Values estimated by a neural network for real and hypothetical materials (not simulated directly):

Compound & Symmetry & Case & Theory & Remark & Result \\
\hline
Ho$_{6}$FeBi$_{2}$ & P$\bar{6}$2m, no. 189 & (11$\bar{2}$0) surface & ML-DFT (r2SCAN) & - & vacuum work function 3.06 eV \\
As8Co2Cu & C2/m & - & ML-DFT (r2SCAN) & - & predicted energy band gap 0.00 eV \\
tetragonal AlCd$_{2}$AgS$_{4}$ & I-42m & - & ML-DFT (r2SCAN) & - & electronic contribution to the dielectric constant from r2SCAN 5.36 \\
orthorhombic SnO$_{2}$ & Pbcn & Te atom occupying a Sn lattice site (TeSn) & ML-hybrid DFT (HSE06) & further charges may be stable & charge-state transition level (0/+) referenced to the VBM 2.75 eV \\